Output of a DFT surrogate for known or invented materials (not first-principles results).

Crystal; Space group; System; Method; Remark; Result
amorphous Al0.71Sr0.29O0.825N0.353; -; -; ML-r²SCAN with HSE06's shift; "a learned potential made the glass; this method failed a lab check"; estimated optical band gap (Tauc) 4.05 eV
Ir3Ag5; C2/m; -; ML-DFT-r2SCAN; -; formation energy 0.13 eV/atom
1L-α-In2Se3 (octahedral In down) contacted by NbS2; -; -; ML-r²SCAN+rVV10; -; unrelaxed work of adhesion 0.27 J/m²
La3MoN5; I4/mcm; neutral N vacancy, N-rich; ML-r²SCAN+rVV10; -; formation enthalpy 2.02 eV